# ML estimates for known or invented materials

Task: estimate the ML-r2SCAN result for Sr3MoO6 in Cmc21, #36.
Answer: effective mass of a hole (m*h) 4 mₑ

Task: estimate the ML-r2SCAN with HSE06 band edges result for the point defect N(i) in HfTaO3N in Amm2, #38 (remark: further charges may be stable).
Answer: donor level (0/+1) above Ev 1.3 eV